Output of a DFT surrogate for real and hypothetical materials:

Formula & Symmetry & Case & Functional & Remark & Result \\
\hline
ordered ZnTe$_{0.5}$Se$_{0.5}$ & Cm, monoclinic & Zn-site Al, growth conditions most conducive to defect formation & ML-r²SCAN+rVV10 with HSE06 band edges & further charges may be stable & defect formation energy at the valence band maximum (q = +1) -0.84 eV \\
Li3Mg2Sn3 & C2/m & - & ML-r²SCAN+rVV10 & - & magnetization M 0.000 μB/atom \\
Al$_{16}$Fe$_3$Ni$_4$ & P4/mmm, tetragonal & - & ML-r2SCAN meta-GGA & - & magnetization M 0.001 μB/atom \\
Al$_2$I$_3$K & I4/mmm, tetragonal & - & ML-r²SCAN+rVV10 & - & in-plane electron effective mass m*$_{ab}$ 0.272 m₀ \\
CoO$_3$Y & Pna2$_1$, orthorhombic & - & ML-r²SCAN+U & - & phonon free energy at 600 K -30 meV atom⁻¹ \\
Mg$_7$Nb$_2$O$_{24}$Ti$_6$ & R32, rhombohedral & - & ML-HSE06 hybrid DFT & - & ρ 4.06 g/cm³ \\
Co$_2$NPt & R3m, rhombohedral & - & ML-r2SCAN meta-GGA & - & R at λ = 450 nm 55.2 % \\
YHf3Ru4 & R-3m & - & ML-r2SCAN meta-GGA & - & ρ 12.3 g/cm³ \\
Au$_2$CuS$_4$ & P2$_1$/m, monoclinic & - & ML-r2SCAN meta-GGA & - & R at λ = 633 nm 36.2 % \\
La$_2$Mo$_5$O$_{18}$ & C2, monoclinic & - & ML-HSE06 hybrid DFT & - & estimated band gap with SOC 4.67 eV \\
Nd2SiO4Se & Pbcm & at 300 K & ML-r2SCAN meta-GGA & - & percentage of lattice thermal conductivity from wave-like tunnelling 10.8 \\
amorphous 56.2Ga$_2$O$_3$·21.9SiO$_2$·21.9ZnO & - & - & ML-r²SCAN with HSE06's shift & a learned potential made the glass; this method failed a lab check & index of refraction (n) for 633 nm light 1.822 \\